Machine-learning estimates, not calculations

- wurtzite BeO, F interstitial adjacent to a single Li atom replacing Be: estimated HSE06 complex binding energy for total charge -1 0.71 eV
- zinc-blende CdTe, Al at a site normally held by Cd adjacent to a single Li atom replacing Cd: ML-HSE06 Fermi-level-dependent binding energy at the conduction band's bottom 0.33 eV
- 4H-SiC (space group P63mc), nearest-neighbor pair of Se replacing a C atom and Ga at a Si site: surrogate HSE06 pair binding energy at total charge -1 0.5 eV
- wurtzite GaN (space group P63mc), As on N's site next to interstitial vanadium (V, which isn't a vacancy): ML-predicted HSE06 binding energy Eb for As_N^0 + vanadium_i^2+ ⇌ (As_N–vanadium_i)^2+ (positive means attraction) 0.39 eV
- anatase TiO2, Mn on Ti's site next to Sn on Ti's site: ML-predicted HSE06 binding energy with the Fermi level at mid-gap 0.01 eV
- zinc blende Si0.5Ge0.5, defect pair of Ge-site Pd and Ge-site vanadium, atomically ordered alloy: ML-estimated HSE06 binding energy (positive if they attract) (Pd_Ge(-1) + vanadium_Ge(-1) → Pd_Ge–vanadium_Ge(-2)) 0.07 eV
- hexagonal La2O3, single W atom replacing La in the first coordination shell of N at an interstitial site: ML-predicted HSE06 pair binding energy (W_La(+3) + N_i(+2) → W_La–N_i(+5)) -0.2 eV
- rutile tin(IV) oxide, interstitial vanadium paired with a copper atom occupying a tin lattice site: estimated hybrid DFT (HSE06) binding energy (positive if they attract) (Cu_Sn(-1) + vanadium_i(+3) → Cu_Sn–vanadium_i(+2)) 2.83 eV
- rhombohedral LaAlO3, Zr-on-Al substitution in the first coordination shell of an empty La lattice site: ML-HSE06 binding energy (Fermi level at mid-gap) 0.66 eV
- HfZrO4 (space group Pc), B on Zr's site next to Si on Hf's site, an ordered alloy: ML-HSE06 binding energy associated with B_Zr(-1) + Si_Hf(-2) → B_Zr–Si_Hf(-3) 0.49 eV
- θ-Al2O3, single Ca atom replacing Al paired with a single La atom replacing Al at nearest-neighbour distance: ML-estimated HSE06 reaction energy gain for Ca_Al(0) + La_Al(0) → Ca_Al–La_Al(0) 0.47 eV
- rutile GeO2, gallium in place of one oxygen atom paired with substitutional magnesium on the germanium sublattice: ML-predicted HSE06 binding energy (positive if they attract) (Fermi level at the valence band's top) 2.95 eV